Estimates from a network trained on simulations for real and hypothetical materials (not simulated directly):

ML-HSE06 run on Pt3ZnIn2 (Cmcm) finished: estimated energy gap = 0.00 eV
ML-HSE06 run on BaFeGaO4 (Cmc21) finished: estimated energy gap = 4.56 eV
ML-HSE06 run on La(HF)(BF4)2F (P21/m) finished: estimated energy gap = 9.92 eV
ML-HSE06 run on ScCuS3 (R-3) finished: estimated energy gap = 0.87 eV